Crystal & Symmetry & System & Method & Remark & Result \\
\hline
Pd$_2$Sr$_3$ & I4/mmm, no. 139 & - & ML-r²SCAN+rVV10 & - & shear elastic modulus 16.4 GPa \\
MoLu$_6$O$_{12}$ & R$\bar{3}$, no. 148 & (0001) surface, from the bulk band edges & ML-HSE06 & - & ionization potential (IP) 7.03 eV \\
ZrHfSr$_2$O$_6$ & P2$_1$/c, no. 14 & $\mathrm{H_{i}}$ & an ML model of the study of a defect (r²SCAN, against HSE06's band edges) & further charges may be stable & defect formation energy at mid-gap under the most favorable growth conditions 0.98 eV \\
Y$_3$SbGeSe$_7$ & P6$_3$, no. 173 & $\mathrm{Hf_{Y}}$ & ML-r²SCAN with HSE06 band edges & further charges may be stable & (0/1−) charge transition level above the VBM 1.35 eV \\
La$_{0.5}$Bi$_{0.5}$Ga$_{0.5}$Y$_{0.5}$O$_3$/Ba$_{0.5}$Pb$_{0.5}$SnO$_3$ heterostructure, strained to Ba$_{0.5}$Pb$_{0.5}$TiO$_3$ (001) & - & - & an ML model of a dielectric-dependent hybrid + spin-orbit coupling & this method failed a lab check & valence band offset ΔE$_v$ (positive if lower in the second layer) 0.89 eV \\
melt-quenched amorphous Hf-Si-O-N (cation ratio Hf:Si = 68:32, N/(N+O) = 0.44) & - & - & ML-r²SCAN with HSE06's shift & a learned potential made the glass; this method failed a lab check & estimated Tauc optical gap 3.72 eV \\
melt-quenched amorphous AlYLiO$_x$ (Al:Y:Li = 70:16:14) & - & - & ML-r2SCAN & a learned potential made the glass & static k value 9.9 \\
AuCrSnSe3 & Cmcm & (001) surface & ML-r2SCAN & - & γ$_{surf}$ 0.37 J/m^2 \\
melt-quenched amorphous SiBYO$_x$ (Si:B:Y = 44:41:15) & - & - & ML-r²SCAN+rVV10 & a learned potential made the glass & formation energy relative to the pure elements -2.93 eV/atom \\
nickel fluoride & R$\bar{3}$m, no. 166 & Ni vacancy hopping, ion charge: 2, path: the easiest & ML-r²SCAN+U+rVV10 on a learned potential's paths & - & E$_{mig}$ 1.29 eV \\
Bi$_{24}$Zr$_{16}$Zn$_{15}$TcO$_8$ & P1, no. 1 & (01$\bar{2}$) surface & ML-r2SCAN & - & γ$_{surf}$ 0.55 J/m^2 \\
Mo(111) on Y$_3$TaO$_7$(110) & - & - & ML-r²SCAN+rVV10 with HSE06 band edges & this method failed a lab check & n-type Schottky barrier 1.07 eV \\
amorphous Al$_2$O$_3$ with a crystalline Mo$_3$HfN$_4$ overlayer & - & - & ML-r2SCAN & a learned potential made the glass & unrelaxed work of separation 1.67 J/m^2 \\
Sr5CaAl2S8F2 & Pbcm & - & ML-r2SCAN & without LO-TO splitting & top zone-centre optical mode 553 cm-1 \\
ErSb on AlGaSb2(110) & - & - & ML-r2SCAN & - & interface energy per unit area 0.64 J/m^2 \\
TaAs$_2$(20$\bar{1}$) on CoF$_2$(110) & - & - & ML-r²SCAN+rVV10 with HSE06 band edges & this method failed a lab check & n-type Schottky barrier 2.62 eV \\
Na4YI5 & C2/m & - & ML-r2SCAN & - & electronic contribution to the dielectric constant from r2SCAN 4.09 \\
BaGeO3/CaSnO3 on GdScO3(001) & - & - & an ML model of a dielectric-dependent hybrid + spin-orbit coupling & this method failed a lab check & valence band offset ΔE$_v$ (positive if lower in the second layer) 0.86 eV \\
RuIn$_2$O$_5$ & C2/c, no. 15 & - & ML-r2SCAN & without LO-TO splitting & top zone-centre optical mode 704 cm-1 \\
sodium tetrafluoroaurate & P2$_1$/c, no. 14 & - & ML-r²SCAN+U & - & effective mass of holes 5.4 m_e \\
LaScO$_3$/Ca$_{0.5}$Pb$_{0.5}$SnO$_3$ heterostructure, strained to KTaO$_3$ (001) & - & - & an ML model of a dielectric-dependent hybrid + spin-orbit coupling & this method failed a lab check & conduction band offset ΔE$_c$ (positive if lower in the first layer) -2.14 eV \\
CdBeO2 & P4/nmm & Nb on Be's site, in the growth that favours it most & ML-r²SCAN with HSE06 band edges & further charges may be stable & defect formation energy at mid-gap 0.33 eV \\
melt-quenched amorphous Ga–Ge–S (16 at.% Ga, 22 at.% Ge and 62 at.% S) & - & - & an ML model of a learned potential & - & ρ$_{mass}$ 3.06 g cm⁻³ \\
silicon monosulfide & P3m1, no. 156 & - & ML-r²SCAN+rVV10 & - & effective mass of holes 0.57 m_e \\
Si$_{0.03125}$Ge$_{0.96875}$/Al$_{0.4375}$Ga$_{0.5625}$As heterostructure, strained to GaAs (001) & - & - & ML-HSE06 + spin-orbit coupling & this method failed a lab check & valence band offset ΔE$_v$ (positive if lower in the second layer) 0.84 eV \\
PbHfO$_3$/LaSc$_{0.5}$In$_{0.5}$O$_3$ heterostructure, strained to SrZr$_{0.25}$Ti$_{0.75}$O$_3$ (001) & - & - & an ML model of a dielectric-dependent hybrid + spin-orbit coupling & this method failed a lab check & valence band offset ΔE$_v$ (positive if lower in the second layer) 0.83 eV \\
In$_{0.0625}$Al$_{0.0625}$Ga$_{0.875}$N/AlN heterostructure, strained to GaN (10$\bar{1}$0) & - & - & ML-HSE06 + spin-orbit coupling & this method failed a lab check & valence band offset ΔE$_v$ (positive if lower in the second layer) 0.64 eV \\
Zr$_5$Si$_3$(10$\bar{1}$0)/hexagonal MgS(10$\bar{1}$0) stack & - & - & ML-r²SCAN+rVV10 & this method failed a lab check & work of separation W$_{sep}$ 1.59 J/m^2 \\
amorphous Al$_2$O$_3$ with a crystalline AgIr overlayer & - & - & ML-r2SCAN & a learned potential made the glass; this method failed a lab check & eWF 4.73 eV \\
W$_9$Sn$_6$Cr$_4$N$_8$ & I4/mcm, no. 140 & - & ML-r2SCAN & - & E$_f$ -0.23 eV/atom \\
amorphous SiO$_2$ with a CaIr overlayer & - & - & ML-r2SCAN & a learned potential made the glass & unrelaxed work of separation 1.94 J/m^2 \\
melt-quenched amorphous WAlYO$_x$ (W:Al:Y = 59:34:7) & - & - & ML-r2SCAN & a learned potential made the glass & static k value 8.4 \\